Neural-network predictions for known or invented materials (not first-principles results).

When rhombohedral Hf12 Po8 Pu3 Se16 [R-3m] is calculated with ML-r2SCAN+rVV10, the ΔEf is -1.2 eV/atom.